{"formula": "amorphous silicon potassium boron oxide (K/(Si+K+B) = 0.22, B/(Si+K+B) = 0.19)", "xc": "ML-r2SCAN+rVV10", "remark": "a learned potential made the glass", "formation energy [eV/atom]": -2.80}
{"formula": "Sn4Os3O14", "sg": "#31", "xc": "ML-DFT (r2SCAN)", "estimated band gap [eV]": 0.00}
{"formula": "Th2CAs", "sg": "R-3m", "xc": "ML-DFT (r2SCAN)", "energy of formation [eV/atom]": -1.02}
{"formula": "Co5B6", "sg": "#65", "case": "(001)-oriented surface", "xc": "ML-DFT (r2SCAN)", "surface energy [J/m2]": 2.29}
{"formula": "PGa2Te4", "sg": "#12", "xc": "ML-DFT (r2SCAN)", "estimated band gap [eV]": 0.09}
{"formula": "Cs2Na4TaP16Rh", "sg": "#126", "xc": "ML-r2SCAN+rVV10", "mean lattice thermal conductivity with one isotope of each element at 300 K by the Boltzmann equation in r2SCAN [W/(m K)]": 0.58}
{"formula": "Cr2CoPt2", "sg": "#139", "case": "(112)-oriented surface", "xc": "ML-DFT-PBEsol", "work function [eV]": 4.70}
{"formula": "Ca2HfSnO6", "sg": "#14", "xc": "ML-hybrid DFT (HSE06)", "electronic permittivity": 3.76}
{"formula": "Ca21AlTe18Se4", "sg": "#57", "xc": "ML-hybrid DFT (HSE06)", "estimated band gap [eV]": 0.92}
{"formula": "PtGeSe4", "sg": "#10", "xc": "ML-r2SCAN and r2SCAN+rVV10", "static permittivity": 18.8}
{"formula": "amorphous Ta55Te36B9 oxide", "xc": "ML-r2SCAN+rVV10", "remark": "a learned potential made the glass", "Young's modulus [GPa]": 69}
{"formula": "Pd2CoO6", "sg": "#2", "case": "(012)-oriented surface, from the bulk band edges", "xc": "ML-r2SCAN+rVV10", "ionization energy [eV]": 7.61}